Machine-learning estimates, not calculations

Q: What does ML-estimated r²SCAN+rVV10 give for the cubic Pd3Sn(111)/rhombohedral RbSmSe2(10-14) interface (remark: this method failed a lab check: work of separation)?
A: The work of separation is 0.87 J/m².

Task: estimate the ML-estimated r²SCAN+rVV10 result for the cubic PbSe(110)/cubic SrS(100) interface.
Answer: work of separation 0.47 J/m²

Task: estimate the ML-estimated r²SCAN+rVV10 result for the TiAl(101)/LaScO3(100) interface (remark: this method failed a lab check: a work of adhesion's change between two substrates).
Answer: work of separation 1.78 J/m²

Q: What does ML-estimated r²SCAN+rVV10 give for the cubic PrPt2(111)/cubic V3Si(100) interface?
A: The work of separation is 3.66 J/m².

Task: estimate the ML-estimated r²SCAN+rVV10 result for the rhombohedral La4Ti3O12(0001)/trigonal CaMg2Bi2(0001) interface.
Answer: work of separation 1.12 J/m²

Task: estimate the ML-estimated r²SCAN+rVV10 result for the cubic Cu2O(110)/tetragonal GeO2(100) interface.
Answer: work of separation 0.96 J/m²

Task: estimate the ML-estimated r²SCAN+rVV10 result for the cubic Nb3Ge(100)/tetragonal AlInP2(100) [zincblende (110)] interface (remark: this method failed a lab check: work of separation).
Answer: work of separation 2.52 J/m²

Q: What does ML-estimated r²SCAN+rVV10 give for the cubic ZnSe2(110)/cubic ScPtSb(110) interface?
A: The work of separation is 1.67 J/m².